Estimated by a model fitted to DFT

With ML-predicted HSE06, we obtain for Mg on Al's site next to Sn on Al's site in wurtzite AlN in P63mc a binding energy Eb (Mg_Al^-1 + Sn_Al^+1 ⇌ (Mg_Al–Sn_Al)^0, energy cost of separating the pair) of 0.56 eV.
With ML-HSE06, we obtain for Bi on C's site next to Te on C's site in 3C-SiC in F-43m a binding energy Eb (neutral defects, energy cost of separating the pair) of 0.01 eV.